Task: estimate the ML-r2SCAN meta-GGA result for Cu12Rh3Ir (Pmmm).
Answer: ρ·λ 9.9 ×10⁻¹⁶ Ω m²

Q: What does ML-r²SCAN+rVV10 give for RaGe3Se4 (Pm)?
A: The predicted derivative of the band gap with respect to ln V is 0.63 eV.

Q: What does ML-r2SCAN meta-GGA give for BaLa2Zn3Au3 (P-1)?
A: The absorption cross section per unit volume of a small sphere in water from 400 to 700 nm is 27.5 μm²/μm³.

Q: What does ML-r2SCAN meta-GGA give for TiNb3Mo4 (Pmmm)?
A: The single-crystal elastic constant C44 is 41.8 GPa.